Within ML-r2SCAN with HSE06 band edges, N replacing Te in SrGeTeO6 in P312, No. 149 (remark: further charges may be stable) is found to have a (0/-) charge transition level above the VBM of 2.5 eV.
Within ML-r2SCAN with HSE06 band edges, the InAlAs2(001)/LaPd5 interface (remark: this method failed a lab check) is found to have a φBn of 0.5 eV.
Within ML-r2SCAN+rVV10, an orthorhombic Cu3Ge(100)/fcc Au(110) junction (remark: this method failed a lab check) is found to have a work of separation W_sep of 2.4 J m⁻².
Within ML-r2SCAN+rVV10, a hexagonal HfB2(0001)/hexagonal Ru(10-11) junction (remark: this method failed a lab check) is found to have a work of separation W_sep of 6.1 J m⁻².
Within ML-r2SCAN+rVV10, amorphous niobium-hydrogen (76 at.% Nb and 24 at.% H, density 1.337 g/cm³) (remark: a learned potential made the glass) is found to have a Young modulus of 90 GPa.
Within ML-r2SCAN, a-Zr22.2Ta6.5Hf2.6Sr1.3O67.3 (remark: a learned potential made the glass) is found to have a zero-frequency dielectric constant of 22.
Within ML-r2SCAN+rVV10, C23H19O3S2 in C2, No. 5 is found to have an effective mass of electrons of 7 m0.
YbTa4Ni9O18 in R-3m, No. 166 was studied in ML-r2SCAN+U, where its ωp equals 0.5 eV.
Within ML-r2SCAN+rVV10 with HSE06 band edges, Si replacing Ga in ordered Ga0.8Al0.2Sb in R3m, No. 160 (remark: further charges may be stable) is found to have a (+/0) charge transition level above the VBM of 1.0 eV.
hexagonal NbN(10-10)/hexagonal Al5C3N(0001) was studied in ML-r2SCAN+rVV10 with HSE06 band edges (remark: this method failed a lab check), where its φBn equals 1.6 eV.
Cs2Ni(TeO4)2·6H2O in P21/c, No. 14 was studied in ML-r2SCAN+U, where its predicted band gap equals 3.4 eV.
KBrO3 in R3m was studied in ML-r2SCAN, where its static dielectric constant equals 6.2.
Within ML-HSE06 on a learned potential's paths, Ag diffusing interstitially in delafossite AgYbO2 (ion charge: 1, path: the easiest) is found to have a migration energy ΔEm of 0.1 eV.
Within ML-HSE06, Sr3AsN in C2/m, No. 12 is found to have a predicted band gap of 1.3 eV.
Within ML-r2SCAN, SrAl2P2 in P63/mmc, No. 194 (remark: without LO-TO splitting) is found to have a highest optical phonon frequency at Γ of 429 1/cm.
Within ML-r2SCAN, a (010) slab of K2Li3GaO4 in Ibam, No. 72 (from the bulk band edges) is found to have an IP of 3.4 eV.
Within ML-r2SCAN, amorphous germanium-selenium-sulfur (31 at.% Ge, 39 at.% Se and 30 at.% S) (remark: a learned potential made the glass) is found to have a zero-frequency dielectric constant of 6.9.
Within ML-r2SCAN+rVV10 with HSE06 band edges, Li on Hg's site in HgZn2Se3 in Cc (in the growth that favours it most) (remark: further charges may be stable) is found to have an E_form (EF at midgap) of 0.1 eV.
The gold–zinc anti-site defect pair in Ti6AuZn in Pm-3, No. 200 (charge: 0) was studied in ML-r2SCAN, where its energy cost of swapping two nearby atoms equals 0.3 eV.
Within ML-r2SCAN, HgW9Se7S12 in Cm, No. 8 is found to have a hole effective mass mh* of 1.1 m0.
Within ML-HSE06, KMgInBr6 in C2 is found to have a formation enthalpy of -1.4 eV atom⁻¹.
Within ML-r2SCAN, the (001) surface of La2Cd3SnTeO10 in P-1 is found to have an IP of 5.2 eV.
An O monovacancy in Ba2CdWO6 in Fm-3m, No. 225 was studied in ML-HSE06 (remark: further charges may be stable), where its (+/0) charge transition level above the VBM equals 3.3 eV.
the Fe3Os/HfO2 interface, interfacial oxygen 2 nm⁻² was studied in ML-r2SCAN (remark: a learned potential made the glass), where its work per unit area to separate the interface without relaxation equals 2.5 J m⁻².
GePo in Fm-3m, No. 225 was studied in ML-r2SCAN, where its shear modulus G equals 34 GPa.
Co on Ge's site in Ba2Ge in Pnma (in the growth that favours it most) was studied in ML-r2SCAN with HSE06 band edges (remark: further charges may be stable), where its E_form (EF at midgap) equals 1.2 eV.
The magnesium–manganese anti-site defect pair in ScMnMg in Pmc21, No. 26 (charge: 0) was studied in ML-r2SCAN, where its energy cost of swapping two nearby atoms equals 0.2 eV.
Within ML-r2SCAN on a learned potential's paths, vacancy-mediated La self-diffusion in La3BiO6 in Ia-3, No. 206 (ion charge: 2, path: the easiest) is found to have a migration energy ΔEm of 1.9 eV.
Within ML-r2SCAN with HSE06's shift, a-Ta16.2Ti11.6Si2.8O69.4 (remark: a learned potential made the glass; this method failed a lab check) is found to have a predicted Tauc optical gap of 4.3 eV.
a CdxMg1−xSe (x = 0.75)/Al0.625Ga0.375As0.375Sb0.625 heterostructure, coherently strained to (110)-oriented InP was studied in ML-HSE06 + spin-orbit coupling (remark: this method failed a lab check), where its CBM of Al0.625Ga0.375As0.375Sb0.625 relative to Cd0.75Mg0.25Se equals 0.9 eV.
the a-SiO2/thallium oxide/a-HfO2 heterostructure with an interlayer cation sheet density of 3.6×10¹⁴ cm⁻² was studied in ML-r2SCAN (remark: a learned potential made the glass; this method failed a lab check; the HfO2 is largely crystalline), where its Vth shift equals -1.16 V.
The (11-22) surface of TaO2F in P-6m2 (from the bulk band edges) was studied in ML-HSE06, where its IP equals 10.0 eV.